Surrogate-model predictions

When C on the La sublattice paired with a single Fe interstitial at nearest-neighbour distance in hexagonal La2O3 [P-3m1] is calculated with ML-predicted HSE06, the binding energy of the pair in charge state +2 is 1.05 eV.
We ran surrogate HSE06 on Au on C's site next to Sn on C's site in diamond and found that its reaction energy gain for Au_C(-1) + Sn_C(0) → Au_C–Sn_C(-1) is 2.87 eV.
We ran surrogate HSE06 on S on the O site next to a C interstitial in monoclinic HfO2 [P21/c] (remark: shallow levels aren't counted) and found that its thermodynamic charge transition level (-3/-4) from the valence band is 5.65 eV.
When a nearest-neighbor pair of lanthanum on the tungsten site and a calcium atom occupying a tungsten site in 2H-WSe2 is calculated with surrogate HSE06, the fixed-charge binding energy for Ca_W(0) + La_W(+1) → Ca_W–La_W(+1) is 1.73 eV.
We ran ML-HSE06 on a nearest-neighbor pair of a Co_i interstitial and substitutional N on the O sublattice in bixbyite Y2O3 (remark: shallow levels aren't counted) and found that its energy of the +4/+2 transition above the valence band top is 1.03 eV.
When substitutional Sc on the Ga site as a nearest neighbour of S substituting for O in β-Ga2O3 [C2/m] is calculated with ML-predicted HSE06 (remark: shallow levels aren't counted), the +4/+2 level below the conduction band minimum is 2.95 eV.
We ran ML-estimated HSE06 on the O interstitial as a nearest neighbour of one Fe atom in an interstitial position in wurtzite GaN [P63mc] and found that its binding energy (positive if they attract) (Fe_i(+1) + O_i(0) → Fe_i–O_i(+1)) is 0.85 eV.
When Mo(i) with charge +2 in TiO2 (rutile) is calculated with ML-predicted r2SCAN, the migration barrier is 1.41 eV.
We ran ML-HSE06 on the first-neighbour pair formed by a single Si interstitial and Cr at an interstitial site in silicon and found that its stabilization energy of the pair in Cr_i(+1) + Si_i(+1) → Cr_i–Si_i(+2) is 1.01 eV.
We ran estimated HSE06 on a nearest-neighbor pair of interstitial C and Na at a Hf site in hafnon, HfSiO4 (remark: shallow levels aren't counted) and found that its ε(-3/-5) referenced to the valence band edge is 5.93 eV.
We ran surrogate r2SCAN on Mn_N with a neighbouring V_N in TiN (rock-salt) and found that its migration barrier is 3.73 eV.
When substitutional zinc on the boron sublattice paired with zirconium at a boron site in bulk hexagonal BN is calculated with surrogate HSE06, the binding energy for all-neutral constituents is 3.53 eV.